Estimated by a model fitted to DFT

We ran ML-estimated r2SCAN+rVV10 on SrO(100) grown on PtP₂(100) and found that its ideal work of separation (W_sep) is 0.64 J/m^2.